Rough figures, taken from calculations and perturbed at random.

Question: For monolayer PtSeTe stacked on monolayer MoxW1−xS2 (x = 0.25) (remark: this method failed a lab check: barrier for holes), what is the valence-band offset (bottom layer minus the top layer) in approximate r2SCAN+rVV10 with HSE06 band edges? Answer: -1.2 eV.
For the rhombohedral GeTe(11-20)/cubic InP(100) heterointerface, the conduction-band offset (film minus the substrate) at the approximate r2SCAN+rVV10 with HSE06 band edges level of theory is 0.3 eV.
The valence-band offset (first layer minus the second layer) obtained with approximate HSE06+SOC for Al0.25Ga0.75As0.875Sb0.125/In0.125Ga0.875As on GaAs(001) is -0.01 eV.
For the (0/−2) CTL above the VBM for a defect pair of a substitutional indium impurity at the hafnium site and a substitutional lanthanum impurity at the hafnium site in monoclinic HfO2 (remark: the host may rearrange around In_Hf–La_Hf(0)), the approximate HSE06 hybrid DFT value is about 0.9 eV.
Q: What is the approximate HSE06 hybrid DFT binding energy of the complex (> 0 is attractive) for (F(O)-Sr(Hf))⁻³ from F(O)⁻¹ + Sr(Hf)⁻² for a defect pair of a substitutional fluorine impurity at the oxygen site and a substitutional strontium impurity at the hafnium site in HfZrO4 (Pc, atomically ordered alloy)? A: about 0.44 eV.
